Sb₈O₅₆P₁₅ (space group P1) was studied in ML-r2SCAN, where its hole mass equals 12.9 m_e. Within ML-r²SCAN+U, Ba3Hf2WO9 (space group Pmc21) (remark: without LO-TO splitting) is found to have a top optical phonon of 808 cm-1.